Estimates for ideal, clean interfaces

ML-r2SCAN+rVV10 run on F-43m YPtSb(100) on I4/mcm CsN3(101) finished: ideal work of separation (W_sep) = 0.8 J/m^2
ML-r2SCAN+rVV10 run on tetragonal BaTiO₃(100) on a rhombohedral KErS₂(0001) substrate finished: ideal work of separation (W_sep) = 0.6 J/m^2
ML-r2SCAN+rVV10 run on anti-ThCr2Si2-type Gd₂BiO₂(001) on a trigonal CaMg₂As₂(10-11) substrate (remark: this method failed a lab check: work of separation) finished: ideal work of separation (W_sep) = 1.1 J/m^2
ML-r2SCAN+rVV10 run on tetragonal FePt(101) on a tetragonal TmOI(001) substrate (remark: this method failed a lab check: work of separation) finished: ideal work of separation (W_sep) = 0.7 J/m^2
ML-r2SCAN+rVV10 run on I41/amd ThSiO4(100) on P42/nmc ZrO2(101) finished: ideal work of separation (W_sep) = 1.8 J/m^2
ML-r2SCAN+rVV10 run on fcc Pb(100) on a cubic SrPd₂(100) substrate finished: ideal work of separation (W_sep) = 1.7 J/m^2
ML-r2SCAN+rVV10 run on Td-WTe₂(001) on a body-centered tetragonal In(101) substrate finished: ideal work of separation (W_sep) = 0.4 J/m^2
ML-r2SCAN+rVV10 run on cubic YB₁₂(110) on a hexagonal YB₂(10-11) substrate finished: ideal work of separation (W_sep) = 3.6 J/m^2
ML-r2SCAN+rVV10 run on Al(001) on a SrMoO₄(112) (scheelite structure) substrate (remark: this method failed a lab check: a work of adhesion's change between two substrates) finished: separation work = 0.7 J/m^2
ML-r2SCAN+rVV10 run on L12 NbIr₃(100) on a hexagonal Na₃Sb(0001) substrate (remark: this method failed a lab check: work of separation) finished: ideal work of separation (W_sep) = 1.7 J/m^2
ML-r2SCAN+rVV10 run on L10 MnPt(110) on an orthorhombic CuTe(001) substrate finished: ideal work of separation (W_sep) = 1.3 J/m^2
ML-r2SCAN+rVV10 run on tetragonal CoPt(001) on an anti-ThCr2Si2-type Gd₂BiO₂(001) substrate finished: ideal work of separation (W_sep) = 3.7 J/m^2
ML-r2SCAN+rVV10 run on delafossite PtCoO₂(01-12) on a C40 TaGe₂(10-11) substrate finished: ideal work of separation (W_sep) = 2.2 J/m^2
ML-r2SCAN+rVV10 run on hexagonal ZnO(11-20) on a pyrochlore La₂Sn₂O₇(100) substrate finished: ideal work of separation (W_sep) = 1.4 J/m^2
ML-r2SCAN+rVV10 run on tetragonal Ta₄N₅(001) on a cubic CaTe(100) substrate (remark: this method failed a lab check: work of separation) finished: ideal work of separation (W_sep) = 0.9 J/m^2
ML-r2SCAN+rVV10 run on orthorhombic BaPdS₂(110) on a hexagonal BN(0001) substrate finished: ideal work of separation (W_sep) = 0.3 J/m^2
ML-r2SCAN+rVV10 run on orthorhombic Y₄C₅(100) on an α-Ta(110) substrate finished: ideal work of separation (W_sep) = 2.4 J/m^2
ML-r2SCAN+rVV10 run on half-Heusler VFeSb(110) on a cubic SiGe(110) substrate finished: ideal work of separation (W_sep) = 3.4 J/m^2
ML-r2SCAN+rVV10 run on hexagonal TaSi₂(10-11) on a trigonal ZrTe₂(0001) substrate finished: ideal work of separation (W_sep) = 0.8 J/m^2
ML-r2SCAN+rVV10 run on pyrite-type PdAs₂(100) on a monoclinic CuAl(001) substrate finished: ideal work of separation (W_sep) = 1.9 J/m^2
ML-r2SCAN+rVV10 run on orthorhombic PtGe₂(110) on a rock-salt LiF(100) substrate (remark: this method failed a lab check: work of separation) finished: ideal work of separation (W_sep) = 0.2 J/m^2
ML-r2SCAN+rVV10 run on orthorhombic PtSi(100) on a hexagonal K₃Bi(0001) substrate (remark: this method failed a lab check: work of separation) finished: ideal work of separation (W_sep) = 1.1 J/m^2
ML-r2SCAN+rVV10 run on tetragonal WSi₂(110) on a cubic BaF₂(111) substrate (remark: this method failed a lab check: work of separation) finished: ideal work of separation (W_sep) = 1.1 J/m^2
ML-r2SCAN+rVV10 run on cubic KBr(100) on a tetragonal ZnF₂(110) substrate finished: ideal work of separation (W_sep) = 0.4 J/m^2
ML-r2SCAN+rVV10 run on tetragonal ZnSnP₂(110) on a trigonal CaMg₂Bi₂(0001) substrate finished: ideal work of separation (W_sep) = 1 J/m^2
ML-r2SCAN+rVV10 run on cubic Ag₂O(110) on a cubic NaCl(110) substrate finished: ideal work of separation (W_sep) = 0.8 J/m^2
ML-r2SCAN+rVV10 run on cubic YPd₃(100) on a hexagonal MoSe₂(0001) substrate (remark: this method failed a lab check: work of separation) finished: ideal work of separation (W_sep) = 1.2 J/m^2
ML-r2SCAN+rVV10 run on cubic Si(110) on a monoclinic BiO₂(100) substrate finished: ideal work of separation (W_sep) = 3.8 J/m^2
ML-r2SCAN+rVV10 run on tetragonal NbP(101) on an orthorhombic LiC(101) substrate (remark: this method failed a lab check: work of separation) finished: ideal work of separation (W_sep) = 1 J/m^2
ML-r2SCAN+rVV10 run on hexagonal Ru(0001) on a tetragonal BaTiO₃(100) substrate (remark: this method failed a lab check: work of separation) finished: ideal work of separation (W_sep) = 2 J/m^2
ML-r2SCAN+rVV10 run on hexagonal V₂AlC(0001) on a monoclinic Lu₂WO₆(100) substrate (remark: this method failed a lab check: work of separation) finished: ideal work of separation (W_sep) = 2.1 J/m^2
ML-r2SCAN+rVV10 run on orthorhombic GeAsSe(001) on a rhombohedral BaNiF₆(10-10) substrate finished: ideal work of separation (W_sep) = 0.3 J/m^2